Approximate values: calculated results with some random noise added.

Within the approximate PBE0 approximation, the transition level above valence band (0/-1) for a Sr–F defect pair (Sr_Hf–F_i) in monoclinic HfO2 (remark: Sr_Hf–F_i(0) can rearrange into a lower defect; the host may rearrange around Sr_Hf–F_i(0); Sr_Hf–F_i(-1) can rearrange into a lower defect; the host may rearrange around Sr_Hf–F_i(-1); Sr_Hf–F_i can rearrange into a lower defect) takes the value 1.7 eV.
Approximate r2SCAN predicts the migration barrier (in all three dimensions) for Sb hopping between interstitial positions in cubic ZnSe (F-43m, zinc-blende, 1+ charge state) to be about 0.5 eV.
Within approximate r2SCAN, the migration barrier (along [1 0 0]) for Ti migration by the interstitial mechanism in HfZrO4 (Pc, ordered ferroelectric, charge +4) (remark: The lowest form's or the saddle's largest moves, in the smaller cell and then in HSE06, add up to over 0.8 Å, so HSE06's value is less sure) comes to 3.3 eV.
The approximate r2SCAN data give the migration barrier (along [1 0 1]) for Ti hopping between interstitial positions in monoclinic HfO2 (P21/c, monoclinic, 2+ charge state) (remark: If the spin changes on the way, to 2 unpaired electrons, the barrier in r2SCAN could be as low as 2.66 eV; If the spin changes on the way, to 2 unpaired electrons, the barrier in HSE06 could be as low as 2.61 eV) as about 3.0 eV.
Approximate r2SCAN+rVV10 with HSE06 band edges predicts the hole barrier from the lower sheet into the upper for the MoTe2/PtSeS vdW heterojunction (remark: this method failed a lab check: barrier for holes) to be about -1.90 eV.
The transition level above valence band (-2/-3) that approximate r2SCAN assigns to Cd on Ga's site next to Li on Ga's site in wurtzite GaN (P63mc) is 1.5 eV.
Estimated binding energy (positive if they attract) (N_S(-1) + v_W(0) → N_S–v_W(-1)) for N on S's site next to a vacancy of W in 2H-WS2 (P63/mmc) (approximate HSE06): -0.1 eV.
The approximate r2SCAN value of the transition level above valence band (-2/-3) for an Al–vacancy defect pair (Al_Si–V_Si) in 4H-SiC (P63mc) (remark: Al_Si–v_Si can rearrange into a lower defect) is about 2.1 eV.
For the AuIn2(111)/single-layer h-BN junction, the unrelaxed work of separation at the approximate r2SCAN+rVV10 level of theory is about 0.39 J/m².
The migration barrier (in all three dimensions) for Ge migration by the interstitial mechanism in GaAs (F-43m, zinc-blende, charge 0), according to approximate r2SCAN, is about 0.4 eV.
For the segregation energy (from the interior of Si) of Sn in place of Ge or Si at the interface of Si0.5Ge0.5 on Si(001) (1.69×10¹⁴ per cm²) (remark: the alloy is an ordered stand-in), approximate r2SCAN yields 0.0 eV.
The approximate r2SCAN+rVV10 with HSE06 band edges number for the hole barrier of Pm-3m TiRu(110) on P2/c ScNbO4(110) (remark: this method failed a lab check: a barrier's change between two metals on one substrate) is 4.44 eV.
In the case of carbon substituted for germanium or silicon at the interface of Si0.75Ge0.25 grown on Si(110) (0.6×10¹⁴ atoms/cm²) (remark: the alloy is an ordered stand-in), the shift of the band offsets (Si0.75Ge0.25 less Si) from approximate r2SCAN is about 0.02 eV.
With exchange and correlation described by approximate HSE06, the migration barrier (within the (1 0 -1) plane) for diffusion of Ti-site Al via Ti vacancies in tetragonal TiO2 (I41/amd, anatase, 5- charge state) (remark: The guest and the vacancy have formal charges of one sign, so they may repel, and be kept together only by the definition) is about 2.0 eV.
